Estimated by a model fitted to DFT

Within ML-predicted r2SCAN+rVV10, the TaN(11-20) (P-6m2)/orthorhombic Li2PdO2(011) interface (remark: this method failed a lab check: work of separation) is found to have a separation work of 3.41 J/m2.